La3Au3Sb4 (I-43d), point defect Vac_Au by ML-hybrid DFT (HSE06) (remark: further charges may be stable) => (0/-1) charge transition level above the VBM 0.00 eV
KCaWReO8 (P2/c) by ML-DFT (r2SCAN) => formation energy -2.42 eV per atom
amorphous Si65Zr26Al9 oxynitride with 47% N by ML-DFT (r2SCAN) (remark: a learned potential made the glass) => total dielectric constant (electronic + ionic) 10.9
MgAl3As3Te (Pmn2_1), point defect Te_i, at the allowed chemical potentials that minimize its formation energy by ML-r2SCAN+rVV10 with HSE06 band edges (remark: further charges may be stable) => midgap formation energy 2.76 eV